{"compound": "Ir24TaSe50", "space_group": "#12", "method": "ML-r2SCAN+rVV10", "K0 [GPa]": 86}
{"compound": "Mg3Ga4Al2", "space_group": "#12", "method": "ML-r2SCAN meta-GGA", "K0 [GPa]": 60}
{"compound": "AlMo(BO3)2", "space_group": "#34", "method": "ML-r2SCAN+U", "K0 [GPa]": 190}
{"compound": "Y5Ta2B12", "space_group": "#187", "method": "ML-r2SCAN meta-GGA", "K0 [GPa]": 178}
{"compound": "NbGe7", "space_group": "#166", "method": "ML-r2SCAN meta-GGA", "K0 [GPa]": 82}
{"compound": "CoMn2AuO6", "space_group": "#12", "method": "ML-r2SCAN+rVV10", "K0 [GPa]": 82}
{"compound": "BaZr5Rh2PbO15", "space_group": "#2", "method": "ML-r2SCAN meta-GGA", "K0 [GPa]": 153}
{"compound": "Zr16Ti4Zn3Ge", "space_group": "#7", "method": "ML-r2SCAN meta-GGA", "K0 [GPa]": 100}